Within ML-r²SCAN+rVV10, tetragonal In3Sr2Si2 (I-42d, tetragonal) is found to have a compression modulus of 46 GPa. monoclinic Na2UO2Cl4 (C2/m, monoclinic) was studied in ML-r²SCAN+rVV10, where its compression modulus equals 21 GPa. cubic Li2La2Co2GeH12 (Fm-3m, cubic) was studied in ML-GGA-PBEsol, where its compression modulus equals 75 GPa. triclinic Zn2MnSnO6 (P-1, triclinic) was studied in ML-r²SCAN+U, where its compression modulus equals 180 GPa. NiZr2Se4 (Cm) was studied in ML-r²SCAN, where its compression modulus equals 64 GPa. Within ML-r²SCAN, tetragonal Y10AuSe5S4 (P4/mmm, tetragonal) is found to have a compression modulus of 85 GPa. Within ML-r²SCAN+rVV10, InAl3S4 (P63/mmc) is found to have a compression modulus of 32 GPa. Within ML-r²SCAN+U, monoclinic CeEu2TaO6 (P21/c, monoclinic) is found to have a compression modulus of 137 GPa. Within ML-r²SCAN, DyNb2Ga4 (I4/mmm) is found to have a compression modulus of 126 GPa. Within ML-r²SCAN, orthorhombic LaWN3 (Ama2, orthorhombic) is found to have a compression modulus of 145 GPa. Within ML-r²SCAN, tetragonal BaCoSi (P4/nmm, tetragonal) is found to have a compression modulus of 27 GPa. rhombohedral W8Ni7B6 (R-3, rhombohedral) was studied in ML-r²SCAN, where its compression modulus equals 316 GPa. Within ML-r²SCAN, cubic AlZrTc4 (F-43m, cubic) is found to have a compression modulus of 229 GPa. Within ML-r²SCAN, rhombohedral Zr3Cu5 (R-3m, rhombohedral) is found to have a compression modulus of 128 GPa. orthorhombic ordered Al0.8Ga0.2N (Cmc21, orthorhombic) was studied in ML-r²SCAN, where its compression modulus equals 207 GPa. orthorhombic OsTeGa (Pbca, orthorhombic) was studied in ML-r²SCAN+rVV10, where its compression modulus equals 142 GPa.